Q: What does ML-DFT (r2SCAN) give for NaTi3Ru3AlTe (Pmm2)?
A: The worst-axis ρ<sub>0λ</sub> is 129 ×10⁻¹⁶ Ω m².

Q: What does ML-r2SCAN+rVV10 give for orthorhombic Ba<sub>3</sub>Ge<sub>2</sub>Sb<sub>2</sub> (Immm, orthorhombic)?
A: The worst-axis ρ<sub>0λ</sub> is 94 ×10⁻¹⁶ Ω m².

Task: estimate the ML-DFT (r2SCAN) result for rhombohedral HfFeCo<sub>2</sub> (R-3m, rhombohedral).
Answer: worst-axis ρ<sub>0λ</sub> 18.2 ×10⁻¹⁶ Ω m²

Task: estimate the ML-DFT (r2SCAN) result for Zn5Fe8CuPd5 (P4/mmm).
Answer: worst-axis ρ<sub>0λ</sub> 14.8 ×10⁻¹⁶ Ω m²

Q: What does ML-DFT (r2SCAN) give for tetragonal SrIr<sub>2</sub>InSn (P4/nmm, tetragonal)?
A: The worst-axis ρ<sub>0λ</sub> is 24.9 ×10⁻¹⁶ Ω m².

Task: estimate the ML-DFT (r2SCAN) result for Y2Ni3PtP4 (P-3).
Answer: worst-axis ρ<sub>0λ</sub> 27.6 ×10⁻¹⁶ Ω m²

Task: estimate the ML-DFT (r2SCAN) result for monoclinic Co<sub>4</sub>Ni<sub>2</sub>Rh<sub>3</sub> (C2/m, monoclinic).
Answer: worst-axis ρ<sub>0λ</sub> 11.3 ×10⁻¹⁶ Ω m²

Q: What does ML-DFT (r2SCAN) give for tetragonal Mg<sub>9</sub>InHg<sub>2</sub> (P-4m2, tetragonal)?
A: The worst-axis ρ<sub>0λ</sub> is 13.1 ×10⁻¹⁶ Ω m².

Q: What does ML-DFT (r2SCAN) give for orthorhombic Co<sub>2</sub>TaHf (Cmmm, orthorhombic)?
A: The worst-axis ρ<sub>0λ</sub> is 16.9 ×10⁻¹⁶ Ω m².

Task: estimate the ML-DFT (r2SCAN) result for tetragonal La<sub>2</sub>Ni<sub>3</sub>CoP<sub>4</sub> (P-4m2, tetragonal).
Answer: worst-axis ρ<sub>0λ</sub> 48.4 ×10⁻¹⁶ Ω m²

Task: estimate the ML-DFT (r2SCAN) result for orthorhombic ordered Sc<sub>3.5</sub>Al<sub>1.5</sub>N (Cmmm, orthorhombic).
Answer: worst-axis ρ<sub>0λ</sub> 40.5 ×10⁻¹⁶ Ω m²

Task: estimate the ML-DFT (r2SCAN) result for Ca6Y2ZnGa4Sn3 (Imm2).
Answer: worst-axis ρ<sub>0λ</sub> 125 ×10⁻¹⁶ Ω m²

Task: estimate the ML-DFT (r2SCAN) result for monoclinic Co<sub>3</sub>Al<sub>4</sub>Si<sub>2</sub> (C2/m, monoclinic).
Answer: worst-axis ρ<sub>0λ</sub> 29.4 ×10⁻¹⁶ Ω m²

Q: What does ML-DFT (r2SCAN) give for V2ZnFe2CoIr28 (Cmc21)?
A: The worst-axis ρ<sub>0λ</sub> is 20.0 ×10⁻¹⁶ Ω m².

Task: estimate the ML-DFT (r2SCAN) result for monoclinic BaSr<sub>2</sub>Zr<sub>3</sub>Sn<sub>9</sub> (P2/m, monoclinic).
Answer: worst-axis ρ<sub>0λ</sub> 70 ×10⁻¹⁶ Ω m²

Task: estimate the ML-DFT (r2SCAN) result for La2CoCuAu (P21/m).
Answer: worst-axis ρ<sub>0λ</sub> 31.1 ×10⁻¹⁶ Ω m²